Approximate values: calculated results with some random noise added.

Approximate r²SCAN | Sc on Si's site next to Sc on Si's site in 4H-SiC (P63mc) | transition level above valence band (-1/-2) | 0.1 eV
[approximate r²SCAN] The lowest energy found relative to the nearest pair (charge -2, 5.51 Å apart) for a pair made of substitutional strontium on the lanthanum site and substitutional strontium on the lanthanum site in hexagonal lanthanum sesquioxide (P3̄m1) is about 0.1 eV.
What does approximate HSE06 give for the metastable transition level below conduction band (-3/-4) of a pair made of substitutional calcium on the zirconium site and substitutional carbon on the oxygen site in monoclinic zirconium(IV) oxide (P2₁/c)? 1.8 eV.
Our approximate HSE06 estimate of the transition level above valence band (+1/0) for Na on Ca's site next to interstitial F in CaF2 (Fm-3m) is 0.3 eV.
At the approximate HSE06 with spin–orbit coupling level, the shift of the electron barrier for Si-site As at the junction of amorphous Zr₀.₅₀Si₀.₅₀ with Si (sample no. 2, layer 2, site no. 2, local environment: 1 Zr, 4 Si) is about 0.0 eV.
For the In₀.₃₇₅Al₀.₄₃₇₅Ga₀.₁₈₇₅N–InAlN (In content 18.75%) heterointerface on In₀.₁₈₇₅Ga₀.₈₁₂₅N(0001), the electron barrier from the first layer into the second expected from approximate HSE06 with spin–orbit coupling is 0.58 eV.
Property: conduction offset (film less substrate); system: F-43m NbFeSb(110) on Pbcn MgTe2O5(001); approximate r2SCAN+rVV10 with HSE06 band edges value: about -1.04 eV.
In the approximate r2SCAN+rVV10 with HSE06 band edges description of 1L-GeBi₂Te₄/1L-BiTeI (remark: this method failed a lab check: barrier for holes), the hole barrier from the lower sheet into the upper is about -0.92 eV.
The approximate r2SCAN+rVV10 with HSE06 band edges prediction for the hole barrier of the Ni₃S₂(011̄2) [R32]/RbLaO₂(101̄4) [R3̄m] interface (remark: this method failed a lab check: a barrier's change between two metals on one substrate) is about 3.02 eV.
For a system consisting of a Ni₂Si/Si(100) Schottky junction, with interfacial Se (remark: this method failed its lab check), the approximate r2SCAN with HSE06 band edges electron barrier is 0.64 eV.
With approximate r²SCAN, the upper bound on the migration barrier (in all three dimensions) for P migration by the interstitial mechanism in TiO2 (P42/mnm, rutile, charge +5) (remark: In r2SCAN a form with the displaced host atom further from the guest, or the host further rearranged, lies up to 0.5 eV below the lowest compact form) is 1.75 eV.
With exchange and correlation described by approximate r²SCAN, the free energy of segregation to grain boundaries for Sb in the Ta matrix (T = 750 K) is -0.65 eV.
Checked the approximate HSE06 (Ansatz, on a learned potential's structure, coarse mesh) segregation energy per defect for a (101̄1) grain boundary in Ru with O at interstitial site 1, in a 2-fold supercell and got about -1.19 eV.
For substitutional Ga on Ge or Si sites at the Ge/Si(111) interface (1.95×10¹⁴/cm²), we find the approximate HSE06 energy relative to the main interface site (in place of Ge, in the second atomic layer of Ge) to be 0.0 eV.
